A fitted model's guesses for materials that may not exist

With ML-HSE, we obtain for RbLa3Te2 in Immm an estimated bandgap energy of 0.00 eV.
Calculations on Rb5Tl3O in Cmcm with ML-HSE yield an estimated bandgap energy of 0.05 eV.
Calculations on CaSnGe2S6 in C2/c with ML-HSE yield an estimated bandgap energy of 1.99 eV.
With ML-HSE, we obtain for ordered Ba0.5Sr0.5Au2 in Immm an estimated bandgap energy of 0.00 eV.
With ML-HSE, we obtain for CeHfH4SeO in P2 an estimated bandgap energy of 1.66 eV.
Calculations on V5S4 in P21/c with ML-HSE yield an estimated bandgap energy of 0.18 eV.
Calculations on SrMgNi(PO4)2 in P-1 with ML-HSE yield an estimated bandgap energy of 5.42 eV.
With ML-HSE, we obtain for C8H8Cu3I3N6S in P-1 an estimated bandgap energy of 3.13 eV.
With ML-HSE, we obtain for Ag2Li4Co2O5 in P2_1/c an estimated bandgap energy of 2.40 eV.
Calculations on Hf7TcO16 in P-1 with ML-HSE yield an estimated bandgap energy of 3.33 eV.
Calculations on Sr3(AsO4)2 in P21/c with ML-HSE yield an estimated bandgap energy of 5.83 eV.
Calculations on Ba5Bi2O2 in P4/mmm with ML-HSE yield an estimated bandgap energy of 0.67 eV.